Estimates from a network trained on simulations for real and hypothetical materials (not simulated directly)

ML-r2SCAN+rVV10 gives SrSc2Pa2Pb3Se12 [P21/c] a valence-band separation Ev1 − Ev2 of 0.094 eV.

ML-r2SCAN+rVV10 predicts that B16H12N3O4Te [P-1] has a valence-band separation Ev1 − Ev2 of 0.223 eV.

ML-r2SCAN gives WCaSrBaO₆ [F-43m, #216] a valence-band separation Ev1 − Ev2 of 0.003 eV.

ML-r2SCAN gives LiKN₂O₆ [C2/c, #15] a valence-band separation Ev1 − Ev2 of 0.002 eV.

ML-r2SCAN+rVV10 gives Mn₂CaSr₂BaS₆ [Pm, #6] a valence-band separation Ev1 − Ev2 of 0.034 eV.

ML-r2SCAN+rVV10 gives SnAl₂ZnO₆ [R3, #146] a valence-band separation Ev1 − Ev2 of 0.009 eV.

ML-r2SCAN gives BaMoTeO5F2 [P21/c] a valence-band separation Ev1 − Ev2 of 0.008 eV.

ML-r2SCAN+rVV10 gives C₂₆H₃₄Rb₂Sr₁₀O₆ [P-1, #2] a valence-band separation Ev1 − Ev2 of 0.022 eV.

ML-r2SCAN predicts that CaB2As2 [P-1] has a valence-band separation Ev1 − Ev2 of 0.642 eV.

ML-r2SCAN+rVV10 predicts that Ca3PAs [Cmce] has a valence-band separation Ev1 − Ev2 of 0.051 eV.

ML-r2SCAN+rVV10 gives WF6 [Pnma] a valence-band separation Ev1 − Ev2 of 0.001 eV.

ML-r2SCAN predicts that ZnCa₂Si₂O₇ [C2/m, #12] has a valence-band separation Ev1 − Ev2 of 0.044 eV.

ML-r2SCAN predicts that CaB₂F₈ [I4₁/acd, #142] has a valence-band separation Ev1 − Ev2 of 0.000 eV.

ML-r2SCAN gives MgBr [Pa-3, #205] a valence-band separation Ev1 − Ev2 of 0.172 eV.

ML-r2SCAN+rVV10 predicts that CaMg3H22C14O22 [Pnma] has a valence-band separation Ev1 − Ev2 of 0.001 eV.

ML-r2SCAN+rVV10 gives GeSeI2 [Pnna] a valence-band separation Ev1 − Ev2 of 0.003 eV.

ML-r2SCAN+rVV10 predicts that C12H16O3S [P21] has a valence-band separation Ev1 − Ev2 of 0.002 eV.

ML-r2SCAN+rVV10 gives FrCa9Bi2Br13 [C2/m] a valence-band separation Ev1 − Ev2 of 0.255 eV.

ML-r2SCAN gives CoTl₂AsO₄ [P2₁/c, #14] a valence-band separation Ev1 − Ev2 of 0.001 eV.

ML-r2SCAN predicts that SnSrS₁₄ [Pnma, #62] has a valence-band separation Ev1 − Ev2 of 0.001 eV.

ML-r2SCAN+rVV10 predicts that URbSe₂Cl [P2₁/m, #11] has a valence-band separation Ev1 − Ev2 of 0.028 eV.

ML-r2SCAN+rVV10 gives Ba₂NI [R-3m, #166] a valence-band separation Ev1 − Ev2 of 0.055 eV.

ML-r2SCAN+rVV10 gives C₇H₅NO₄ [P-1, #2] a valence-band separation Ev1 − Ev2 of 0.040 eV.

ML-r2SCAN gives Cr₂AgLi₃O₈ [P-3m1, #164] a valence-band separation Ev1 − Ev2 of 0.017 eV.